ML estimates for known or invented materials (not simulated directly)

compound & space group & method & predicted band gap [eV] \\
\hline
PbGaNbO5 & C2/c & ML-DFT-HSE06 & 3.4 \\
Ni$_3$Bi$_3$Br$_2$ClO$_6$ & P6$_3$mc & ML-DFT-HSE06 & 3.2 \\